Estimates, from a fitted model

# ML-estimated static dielectric constant; ML-estimated total thermal conductivity [W/(m K)]
TlBr3: 12.1, 0.43
AgAs2Se: 23.7, 0.67
Ca2NdNbO6: 28.5, 1.9
Ba2RhTaIn0.0018Ce0.0162O6.04: 22.4, 3.6
SrPtO3 (Pnma, No. 62): 13.9, 4.9
Sr2Pb(GeO4)2: 13.0, 1.7
MgTa2S6: 34.8, 4.6
Co0.7Zn0.3As2O4: 8.5, 1.8
Eu3SbMoO9 (P3, No. 143): 17.6, 2.4
Ba3CrO4: 18.9, 1.6
K3ZnAsSe4: 8.5, 0.75
Co0.1Zn0.9Se: 9.6, 4.1
Ba2ZnC2O7: 9.3, 1.7
MgSiSnO5: 9.7, 4.9
Sr0.8Ba0.2O: 18.6, 2.8
Li0.4Ni0.06Co0.94O2: 12.6, 6.1
ZrSnO3: 18.8, 6.2
Ga1.81Fe0.19O3: 13.3, 6.7
NaI0.98Ni0.02: 7.0, 1.5
Rb2Nb2Ga2O9: 14.0, 1.7
YNbS4: 17.5, 1.8
SrLuP2F15: 4.58, 1.3
YbPd2O4: 15.0, 3.8
Sr4TmFe3O10: 18.6, 3.1